Task: estimate the ML-r2SCAN+rVV10 with HSE06 band edges result for Fm-3m CaO(100)/Pm-3m BaTiO3(110), coincidence cell 2.
Answer: barrier height for holes going from CaO to BaTiO3 1.24 eV

Task: estimate the ML-r2SCAN+rVV10 with HSE06 band edges result for F-43m AlSb(110)/P4_2/mnm SnO2(100).
Answer: barrier height for holes going from AlSb to SnO2 3.23 eV

Task: estimate the ML-r2SCAN+rVV10 with HSE06 band edges result for P4/nmm Bi2OS2(001)/Fd-3m C(111).
Answer: barrier height for holes going from Bi2OS2 to C 0.40 eV

Task: estimate the ML-r2SCAN+rVV10 with HSE06 band edges result for Fdd2 Au2O3(100)/P-3m1 CaCd2As2(0001).
Answer: barrier height for holes going from Au2O3 to CaCd2As2 -1.12 eV

Q: What does ML-r2SCAN+rVV10 with HSE06 band edges give for R-3m Ge4As2Te7(0001)/Fm-3m ZrO2(110), coincidence cell 2?
A: The barrier height for holes going from Ge4As2Te7 to ZrO2 is 2.05 eV.

Q: What does ML-r2SCAN+rVV10 with HSE06 band edges give for Pm-3m BaZrO3(110)/Fm-3m SnTe(110)?
A: The barrier height for holes going from BaZrO3 to SnTe is -3.59 eV.

Task: estimate the ML-r2SCAN+rVV10 with HSE06 band edges result for P-31m BaSb2O6(10-12) on Cmcm Gd3NbO7(010) (remark: 4f levels left out).
Answer: barrier height for holes going from BaSb2O6 to Gd3NbO7 -2.00 eV

Task: estimate the ML-r2SCAN+rVV10 with HSE06 band edges result for P-3m1 HfSe2(0001)/P2_1/c Ag2SiS3(10-1).
Answer: barrier height for holes going from HfSe2 to Ag2SiS3 0.20 eV

Q: What does ML-r2SCAN+rVV10 with HSE06 band edges give for C2/m As2Te3(100)/F-43m AlP(110)?
A: The barrier height for holes going from As2Te3 to AlP is 0.74 eV.

Q: What does ML-r2SCAN+rVV10 with HSE06 band edges give for Pbca HfO2(010)/Fm-3m Cs2ZrI6(100)?
A: The barrier height for holes going from HfO2 to Cs2ZrI6 is -1.94 eV.

Task: estimate the ML-r2SCAN+rVV10 with HSE06 band edges result for P-4m2 AlInP2(100) [zincblende (110)] on R3m Sb2TeSe2(0001).
Answer: barrier height for holes going from AlInP2 to Sb2TeSe2 -0.29 eV

Task: estimate the ML-r2SCAN+rVV10 with HSE06 band edges result for P63/mmc CaIn2P2(10-12) on I-43m Ca4Al6O13(100).
Answer: barrier height for holes going from CaIn2P2 to Ca4Al6O13 4.28 eV

Q: What does ML-r2SCAN+rVV10 with HSE06 band edges give for I4/mcm CsN3(100)/Pnna BiTaO4(010)?
A: The barrier height for holes going from CsN3 to BiTaO4 is 0.17 eV.

Q: What does ML-r2SCAN+rVV10 with HSE06 band edges give for Pnma NdScO3(001)/P6_3/mmc SrAgP(0001) (remark: 4f levels left out)?
A: The barrier height for holes going from NdScO3 to SrAgP is -4.22 eV.

Q: What does ML-r2SCAN+rVV10 with HSE06 band edges give for R-3c AlF3(10-14)/I-42m Ag2ZnSnS4(001)?
A: The barrier height for holes going from AlF3 to Ag2ZnSnS4 is -7.24 eV.

Q: What does ML-r2SCAN+rVV10 with HSE06 band edges give for Pnma LaRhO3(110) on P3121 BaZnO2(01-12)?
A: The barrier height for holes going from LaRhO3 to BaZnO2 is 0.86 eV.